{"formula": "Fe3Ca–a-Al2O3 interface", "xc": "ML-r2SCAN meta-GGA", "remark": "a learned potential made the glass", "unrelaxed W_ad [J/m2]": 2.20}
{"formula": "TlTc–a-HfO2 interface", "xc": "ML-r2SCAN meta-GGA", "remark": "a learned potential made the glass", "unrelaxed W_ad [J/m2]": 0.41}
{"formula": "Ru3Ca–a-Al2O3 interface", "xc": "ML-r2SCAN meta-GGA", "remark": "a learned potential made the glass", "unrelaxed W_ad [J/m2]": 2.00}
{"formula": "Mg3W–a-ZrO2 interface", "xc": "ML-r2SCAN meta-GGA", "remark": "a learned potential made the glass", "unrelaxed W_ad [J/m2]": 2.07}
{"formula": "crystalline TaZrN2–a-Al2O3 interface, with 7 O/nm² at the interface", "xc": "ML-r2SCAN meta-GGA", "remark": "a learned potential made the glass", "unrelaxed W_ad [J/m2]": 4.07}
{"formula": "largely disordered AlLu on amorphous Al2O3", "xc": "ML-r2SCAN meta-GGA", "remark": "a learned potential made the glass", "unrelaxed W_ad [J/m2]": 3.55}
{"formula": "Mn3Lu on amorphous HfSiO4", "xc": "ML-r2SCAN meta-GGA", "remark": "a learned potential made the glass", "unrelaxed W_ad [J/m2]": 2.37}
{"formula": "crystalline Hf3Zr–a-Al2O3 interface, with 2 O/nm² at the interface", "xc": "ML-r2SCAN meta-GGA", "remark": "a learned potential made the glass", "unrelaxed W_ad [J/m2]": 3.41}
{"formula": "crystalline Ir3Cu–a-ZrO2 interface, with 4.5 O/nm² at the interface", "xc": "ML-r2SCAN meta-GGA", "remark": "a learned potential made the glass", "unrelaxed W_ad [J/m2]": 1.90}
{"formula": "Ga3Hf–a-HfO2 interface", "xc": "ML-r2SCAN meta-GGA", "remark": "a learned potential made the glass", "unrelaxed W_ad [J/m2]": 1.20}
{"formula": "crystalline Ta3TiN4–a-ZrO2 interface, with 7 O/nm² at the interface", "xc": "ML-r2SCAN meta-GGA", "remark": "a learned potential made the glass", "unrelaxed W_ad [J/m2]": 4.66}
{"formula": "Rh3Fe on amorphous Al2O3", "xc": "ML-r2SCAN meta-GGA", "remark": "a learned potential made the glass", "unrelaxed W_ad [J/m2]": 1.42}